Machine-learning estimates, not calculations

Formula; Space group; Case; Theory; Result
monoclinic Ga2O3; -; (Ca_Ga–Sn_Ga) defect complex; estimated HSE06; binding energy (Fermi energy at mid-gap, positive = bound) 0.42 eV
corundum (Al2O3); -; (Li_Al–Na_Al) defect complex; estimated HSE06; binding energy (Fermi energy at the conduction band edge, positive = bound) -1.69 eV
zinc-blende AlAs; F-43m; (B_Al–La_Al) defect complex; ML-HSE06; binding energy (B_Al⁰ + La_Al⁰ ⇌ (B_Al–La_Al)⁰, positive = bound) 0.31 eV
ZrHfO4; Pc; (Y_Zr–v_Zr) defect complex, an ordered alloy; estimated HSE06; binding energy (Fermi level at the host's own trapped hole's level, positive = bound) 0.79 eV
wurtzite ZnO; -; (Na_Zn–Sc_Zn) defect complex; ML-HSE06; binding energy (neutral pair from neutral constituents, positive = bound) 3.09 eV
wurtzite AlN; P63mc; Mg on Al's site next to Mn on Al's site; surrogate HSE06; binding energy (Fermi energy at mid-gap, positive = bound) -0.34 eV
zinc-blende GaAs; -; (F_As–H_i) defect complex; surrogate HSE06; binding energy (F_As⁰ + H_i⁻ ⇌ (F_As–H_i)⁻, positive = bound) 1.51 eV
baddeleyite-type HfO2; -; (Ti_Hf–Co_i) defect complex; ML-predicted HSE06; binding energy (Ti_Hf⁰ + Co_i⁺ ⇌ (Ti_Hf–Co_i)⁺, positive = bound) 0.37 eV
α-quartz SiO2; P3221; Ga on Si's site next to K on Si's site; ML-predicted HSE06; binding energy (Ga_Si⁻ + K_Si³⁻ ⇌ (Ga_Si–K_Si)⁴⁻, positive = bound) -2 eV
zinc-blende InP; -; (F_P–Si_In) defect complex; ML-predicted HSE06; binding energy (Fermi energy at the conduction band edge, positive = bound) 0.87 eV
monoclinic ZrO2; -; (S_O–H_i) defect complex; estimated HSE06; binding energy (Fermi level at the host's own trapped hole's level, positive = bound) -0.68 eV
4H-SiC; P63mc; Cl on Si's site next to Sc on Si's site; ML-estimated HSE06; binding energy (Cl_Si⁻ + Sc_Si⁻ ⇌ (Cl_Si–Sc_Si)²⁻, positive = bound) 0.31 eV
rhombohedral perovskite AlLaO3; -; (Y_La–v_La) defect complex; estimated HSE06; binding energy (Y_La⁰ + v_La⁺ ⇌ (Y_La–v_La)⁺, positive = bound) 0.24 eV
rutile SnO2; P42/mnm; C on O's site next to Lu on Sn's site; ML-estimated HSE06; binding energy (neutral pair from neutral constituents, positive = bound) 3.09 eV
2H-WS2; P63/mmc; (Nb_W–Te_S) defect complex; ML-predicted HSE06; binding energy (Fermi energy at the valence band edge, positive = bound) -0.03 eV
MgO; Fm-3m; (P_Mg–Zr_Mg) defect complex; ML-HSE06; binding energy (P_Mg⁰ + Zr_Mg⁺ ⇌ (P_Mg–Zr_Mg)⁺, positive = bound) 1.4 eV
2H-MoS2; -; (F_S–Nb_Mo) defect complex; surrogate HSE06; binding energy (F_S⁰ + Nb_Mo⁻ ⇌ (F_S–Nb_Mo)⁻, positive = bound) 0.27 eV
diamond cubic Si; Fd-3m; (Ag_Si–Li_i) defect complex; ML-estimated HSE06; binding energy (Ag_Si²⁻ + Li_i⁺ + e⁻ ⇌ (Ag_Si–Li_i)²⁻, positive = bound) 1.22 eV
diamond-cubic Ge; -; (Cr_Ge–Zn_Ge) defect complex; ML-predicted HSE06; binding energy (Cr_Ge⁰ + Zn_Ge²⁻ + h⁺ ⇌ (Cr_Ge–Zn_Ge)⁻, positive = bound) 0.35 eV
wurtzite GaN; P63mc; (Be_Ga–Re_Ga) defect complex; ML-estimated HSE06; binding energy (neutral pair from neutral constituents, positive = bound) 2.75 eV
ZnGaInO4; P2/m; (Sb_Ga–Zn_Ga) defect complex, an ordered alloy; ML-estimated HSE06; binding energy (Sb_Ga²⁺ + Zn_Ga⁻ ⇌ (Sb_Ga–Zn_Ga)⁺, positive = bound) 0.85 eV
cubic Y2O3; -; (In_Y–Zn_Y) defect complex; surrogate HSE06; binding energy (In_Y²⁻ + Zn_Y⁻ ⇌ (In_Y–Zn_Y)³⁻, positive = bound) 0.07 eV
CuAu-I ordered InGaAs2; P-4m2; P on As's site next to interstitial F, an ordered alloy; ML-estimated HSE06; binding energy (neutral pair from neutral constituents, positive = bound) 0.23 eV
beta-Si3N4; P63/m; Al on Si's site next to interstitial vanadium (V, which isn't a vacancy); ML-predicted HSE06; binding energy (Fermi energy at the valence band edge, positive = bound) 0.97 eV